Machine-learning estimates, not calculations

[ML-estimated DFT-r2SCAN] tetragonal zirconia, cobalt hopping between interstitial positions, charge state +1: migration barrier = 1.93 eV
[surrogate DFT-HSE06] wurtzite AlN (P63mc), Mn on Al's site next to interstitial Li (remark: shallow levels aren't counted): charge-state transition level (3+/2+) referenced to the VBM = 0 eV
[ML-predicted DFT-HSE06] wurtzite BeO (P63mc), F on O's site next to Zr on Be's site (remark: shallow levels aren't counted): charge-state transition level (3+/+) referenced to the VBM = 4.87 eV
[ML-estimated DFT-HSE06] rock salt magnesium oxide, Hᵢ–Se_O center: binding energy of the complex ((Se_O–Hᵢ)••• formed from Se_O•• + Hᵢ•, positive = bound) = -0.46 eV
[surrogate DFT-HSE06] beta-gallium oxide, P_Ga–C_Ga center: binding energy of the complex ((C_Ga–P_Ga)• formed from C_Ga• + P_Ga×, positive = bound) = 1.31 eV
[ML-predicted DFT-HSE06] bixbyite indium oxide, F_O–Ca_In center: binding energy of the complex (neutral defects, positive = bound) = 2.72 eV
[ML-estimated DFT-r2SCAN] rutile germanium dioxide, germanium-vacancy-assisted migration of germanium-site strontium, charge state -6: migration barrier = 2.57 eV
[ML-DFT-HSE06] wurtzite gallium nitride (#186), Cᵢ–V_N center: binding energy of the complex ((V_N–Cᵢ)× formed from V_N• + Cᵢ′, positive = bound) = 2.68 eV
[estimated DFT-r2SCAN] zinc blende gallium phosphide, oxygen hopping between interstitial positions, charge state -2: migration barrier = 1.76 eV
[ML-estimated DFT-HSE06] B3 aluminum arsenide, Sr_Al–Si_Al center (remark: shallow levels aren't counted): charge-state transition level (2+/+) referenced to the VBM = 0.03 eV
[ML-DFT-HSE06] c-silicon, Clᵢ–Br_Si center: binding energy of the complex (E_F at the CBM, positive = bound) = 1.79 eV
[ML-predicted DFT-HSE06] zinc blende ZnS, bromine hopping between interstitial positions, charge state +1: migration barrier = 0.72 eV
[estimated DFT-HSE06] molybdenite (molybdenum disulfide) (#194), Coᵢ–C_Mo center: binding energy of the complex ((C_Mo–Coᵢ)′ formed from C_Mo′′ + Coᵢ•, positive = bound) = 1.59 eV
[ML-DFT-r2SCAN] hexagonal lanthanum oxide, tellurium hopping between interstitial positions, charge state +2: migration barrier = 1.12 eV
[ML-DFT-r2SCAN] bcc tungsten, tungsten-vacancy-assisted migration of tungsten-site boron: migration barrier = 1.82 eV
[surrogate DFT-HSE06] zirconium silicate (#141), I_O–As_Zr center (remark: shallow levels aren't counted): charge-state transition level (0/2−) referenced to the VBM = 5.16 eV
[ML-DFT-HSE06] wurtzite zinc oxide, Znᵢ–Sn_Zn center: binding energy of the complex ((Sn_Zn–Znᵢ)•••• formed from Sn_Zn•• + Znᵢ••, positive = bound) = -1.9 eV
[estimated DFT-HSE06] 4H-silicon carbide, Nᵢ–Pd_C center (remark: shallow levels aren't counted): charge-state transition level (+/0) under the CBM = 1.7 eV
[ML-estimated DFT-HSE06] hafnium oxide (#29), Beᵢ–Ti_Hf center (remark: shallow levels aren't counted): charge-state transition level (+/−) under the CBM = 1.45 eV
[ML-estimated DFT-HSE06] α-alumina (#167), Zn_Al–Re_Al center: binding energy of the complex ((Re_Al–Zn_Al)′′′ formed from Re_Al′′ + Zn_Al′, positive = bound) = -0.65 eV
[ML-estimated DFT-HSE06] β-Si3N4 (P63/m), Al on Si's site next to La on Si's site (remark: shallow levels aren't counted): charge-state transition level (+/0) referenced to the VBM = 0.35 eV
[estimated DFT-HSE06] rutile SnO2 (P42/mnm), Mn on Sn's site next to interstitial H: binding energy of the complex ((Mn_Sn–Hᵢ)• formed from Mn_Sn× + Hᵢ•, positive = bound) = 0.18 eV
[ML-estimated DFT-HSE06] orthorhombic disilicon dinitride oxide, ruthenium hopping between interstitial positions, charge state +2: migration barrier = 0.93 eV
[ML-estimated DFT-HSE06] cubic BAs (F-43m), Zr on B's site next to a vacancy of B: binding energy of the complex ((Zr_B–V_B)• formed from Zr_B• + V_B×, positive = bound) = 0.85 eV